Estimated by a model fitted to DFT

When a single Ge atom replacing La adjacent to the Te-on-O substitution in A-type La2O3 is calculated with ML-estimated HSE06 (remark: shallow levels aren't counted), the location of ε(-1/-3) above the valence band edge is 4.46 eV.